Machine-learning estimates for known or invented materials.

Within ML-r2SCAN+rVV10, a SnS (100)/Cu$_{2}$CdSnTe$_{4}$ (101) stack (remark: this method failed a lab check) is found to have an ideal work of separation of 0.33 J/m².